Predictions of a model fitted to DFT for materials that may not exist

tetragonal NbSICl2 (P4/mbm, No. 127), O substituting for Cl (O_Cl), under the most favorable growth conditions for the defect by ML-r2SCAN+rVV10 with HSE06 band edges (remark: further charges may be stable) -> charge-state +1 formation energy (EF at the VB maximum) 1.32 eV